Machine-learning estimates, not calculations

{"formula": "Fm-3m NiSi2(110) on P6/mmm YB2(10-11)", "xc": "ML-predicted r²SCAN+rVV10", "work of separation [J/m²]": 2.52}
{"formula": "hexagonal Hf₂S (0001) deposited on zircon-type HfSiO₄ (100)", "xc": "ML-predicted r²SCAN+rVV10", "remark": "this method failed a lab check: work of separation", "work of separation [J/m²]": 1.98}
{"formula": "hexagonal Tm (0001) deposited on tetragonal CuAl₂ (110)", "xc": "ML-predicted r²SCAN+rVV10", "work of separation [J/m²]": 2.95}
{"formula": "cubic Mo₃Ge (111) deposited on tetragonal Ti₂N (110)", "xc": "ML-predicted r²SCAN+rVV10", "work of separation [J/m²]": 4.72}
{"formula": "cubic ScSb (100) deposited on C15 ScNi₂ (100)", "xc": "ML-predicted r²SCAN+rVV10", "work of separation [J/m²]": 2.2}
{"formula": "cubic VN (100) deposited on orthorhombic YCuS₂ (100)", "xc": "ML-predicted r²SCAN+rVV10", "remark": "this method failed a lab check: work of separation", "work of separation [J/m²]": 0.49}
{"formula": "P63/mmc Sr(0001) on P63/mmc Co(0001)", "xc": "ML-predicted r²SCAN+rVV10", "work of separation [J/m²]": 2.23}
{"formula": "Fm-3m Rh(110) on I4/mcm Fe2B(101)", "xc": "ML-predicted r²SCAN+rVV10", "work of separation [J/m²]": 4.31}
{"formula": "hexagonal Pt₂Si₃ (0001) deposited on PuBr3-type DyCl₃ (021)", "xc": "ML-predicted r²SCAN+rVV10", "remark": "this method failed a lab check: work of separation", "work of separation [J/m²]": 0.69}
{"formula": "MAX-phase Ti₂AlN (0001) deposited on monoclinic Mg₃P₂O₈ (011)", "xc": "ML-predicted r²SCAN+rVV10", "remark": "this method failed a lab check: work of separation", "work of separation [J/m²]": 1.12}
{"formula": "fcc Rh (110) deposited on tetragonal PbTiO₃ (100)", "xc": "ML-predicted r²SCAN+rVV10", "remark": "this method failed a lab check: work of separation", "work of separation [J/m²]": 2.07}
{"formula": "fcc Pt (100) deposited on mullite-type Bi₂Al₄O₉ (100)", "xc": "ML-predicted r²SCAN+rVV10", "remark": "this method failed a lab check: work of separation", "work of separation [J/m²]": 0.69}
{"formula": "B₂₇-TiB (210) deposited on cubic TiRu (100)", "xc": "ML-predicted r²SCAN+rVV10", "work of separation [J/m²]": 5.47}
{"formula": "cubic AlAs (110) deposited on cubic K₂PdCl₆ (110)", "xc": "ML-predicted r²SCAN+rVV10", "work of separation [J/m²]": 0.81}
{"formula": "cubic ScAl₃ (111) deposited on fcc Al (110)", "xc": "ML-predicted r²SCAN+rVV10", "work of separation [J/m²]": 1.84}
{"formula": "I4/mmm TiH2(112) on Im-3m Li(100)", "xc": "ML-predicted r²SCAN+rVV10", "work of separation [J/m²]": 1.31}
{"formula": "orthorhombic AgCu₂PS₄ (010) deposited on trigonal SnS₂ (0001)", "xc": "ML-predicted r²SCAN+rVV10", "work of separation [J/m²]": 0.29}
{"formula": "trigonal Sb₂Te (0001) deposited on orthorhombic NiSi (111)", "xc": "ML-predicted r²SCAN+rVV10", "work of separation [J/m²]": 1.46}
{"formula": "orthorhombic Cu₂SnTe₃ (121) deposited on rutile IrO₂ (100)", "xc": "ML-predicted r²SCAN+rVV10", "work of separation [J/m²]": 1.2}
{"formula": "cubic ScS (100) deposited on tetragonal Mn₃Ga (001)", "xc": "ML-predicted r²SCAN+rVV10", "work of separation [J/m²]": 2.15}
{"formula": "cubic PdCu₃ (100) deposited on orthorhombic AlGaN₂ (100) [wurtzite (11-20)]", "xc": "ML-predicted r²SCAN+rVV10", "remark": "this method failed a lab check: work of separation", "work of separation [J/m²]": 2.09}
{"formula": "hexagonal MgTe (101̄0) deposited on paraelectric BaAl₂O₄ (0001)", "xc": "ML-predicted r²SCAN+rVV10", "work of separation [J/m²]": 1.18}
{"formula": "cubic Mo₃Ga (100) deposited on orthorhombic MgGeN₂ (100)", "xc": "ML-predicted r²SCAN+rVV10", "remark": "this method failed a lab check: work of separation", "work of separation [J/m²]": 2.79}
{"formula": "tetragonal Ta₃B₂ (110) deposited on rhombohedral Ni₃C (101̄4)", "xc": "ML-predicted r²SCAN+rVV10", "work of separation [J/m²]": 5.2}
{"formula": "L12 ScRh₃ (111) deposited on orthorhombic P (010)", "xc": "ML-predicted r²SCAN+rVV10", "remark": "this method failed a lab check: work of separation", "work of separation [J/m²]": 2.71}
{"formula": "pyrochlore Bi₂Ir₂O₇ (100) deposited on cubic YbHg (100)", "xc": "ML-predicted r²SCAN+rVV10", "work of separation [J/m²]": 3.74}
{"formula": "hexagonal Nb₃S₄ (101̄0) deposited on tetragonal Ta₄N₅ (001)", "xc": "ML-predicted r²SCAN+rVV10", "work of separation [J/m²]": 2.06}
{"formula": "P42/mmc PtS(001) on R-3c AlF3(01-12)", "xc": "ML-predicted r²SCAN+rVV10", "work of separation [J/m²]": 0.59}
{"formula": "cubic CsAu (110) deposited on monoclinic MgV₂O₆ (001)", "xc": "ML-predicted r²SCAN+rVV10", "work of separation [J/m²]": 0.36}
{"formula": "rhombohedral Ti₅Al₂C₃ (0001) deposited on hexagonal NbSi₂ (0001)", "xc": "ML-predicted r²SCAN+rVV10", "work of separation [J/m²]": 4.45}
{"formula": "TiSi₂ (010) (Cmcm) deposited on tetragonal Y₂BiO₂ (001)", "xc": "ML-predicted r²SCAN+rVV10", "work of separation [J/m²]": 2.77}
{"formula": "hexagonal V₂AlC (0001) deposited on hexagonal ZnS (0001)A [4H polytype]", "xc": "ML-predicted r²SCAN+rVV10", "remark": "this method failed a lab check: work of separation", "work of separation [J/m²]": 2.13}